| crystal | method | remark | work of separation W_sep [J/m2] |
|---|---|---|---|
| Cu (111) on top of X2 oxyorthosilicate-type Y2SiO5 (−111) | ML-r2SCAN+rVV10 | this method failed a lab check | 0.99 |
| Pb (111) on top of SiO2 (110) (rutile type) | ML-r2SCAN+rVV10 | this method failed a lab check | 0.45 |
| Cu3Au(111) on W-ended WC(0001) (tungsten carbide structure) | ML-r2SCAN+rVV10 | this method failed a lab check | 3.97 |
| Fe(110) on SrMoO4(001) (scheelite structure) | ML-r2SCAN+rVV10 | this method failed a lab check | 1.21 |